Estimates for ideal, clean interfaces

At the ML-predicted r²SCAN+rVV10 level, V(110) bonded to MgWO₄(1̄11) (remark: this method failed a lab check: a work of adhesion's change between two substrates) shows a separation work of 2.9 J m⁻². According to ML-predicted r²SCAN+rVV10, the Ir(111) [Fm3̄m]/AlPO₄(0001) [P3₁21] interface (remark: this method failed a lab check: work of separation) has an ideal work of separation (W_sep) of 1.4 J m⁻². According to ML-predicted r²SCAN+rVV10, the Ti₉Se₂(010) [Pbam]/Co(101̄1) [P6₃/mmc] interface has an ideal work of separation (W_sep) of 3.3 J m⁻². At the ML-predicted r²SCAN+rVV10 level, the LaS(100) [Fm3̄m]/RuSb₂(110) [Pnnm] interface (remark: this method failed a lab check: work of separation) shows an ideal work of separation (W_sep) of 1.5 J m⁻². At the ML-predicted r²SCAN+rVV10 level, Pd(111) on LaPO4(010) (monazite structure) (remark: this method failed a lab check: a work of adhesion's change between two substrates) shows a separation work of 0.7 J m⁻². According to ML-predicted r²SCAN+rVV10, the TbMg(110) [Pm3̄m]/Ba₂NF(0001) [R3̄m] interface (remark: this method failed a lab check: work of separation) has an ideal work of separation (W_sep) of 1.2 J m⁻². According to ML-predicted r²SCAN+rVV10, the TaC(100) [Fm3̄m]/LaMg(100) [Pm3̄m] interface has an ideal work of separation (W_sep) of 2 J m⁻². At the ML-predicted r²SCAN+rVV10 level, Ca(111) bonded to Si₂N₂O(010) (remark: this method failed its lab check) shows a separation work of 2.5 J m⁻². According to ML-predicted r²SCAN+rVV10, the W₅Si₃(100) [I4/mcm]/NiTiO₃(101̄1) [R3̄] interface (remark: this method failed a lab check: work of separation) has an ideal work of separation (W_sep) of 2 J m⁻². At the ML-predicted r²SCAN+rVV10 level, the TiSe(101̄0) [P6₃/mmc]/PbTe(111) [Fm3̄m] interface (remark: this method failed a lab check: work of separation) shows an ideal work of separation (W_sep) of 0.3 J m⁻². According to ML-predicted r²SCAN+rVV10, the InTe(100) [Fm3̄m]/Pd(100) [Fm3̄m] interface has an ideal work of separation (W_sep) of 2.4 J m⁻². According to ML-predicted r²SCAN+rVV10, the TaSb₂(001) [C2/m]/TlInS₂(0001) [P6₃/mmc] interface (remark: this method failed a lab check: work of separation) has an ideal work of separation (W_sep) of 0.8 J m⁻².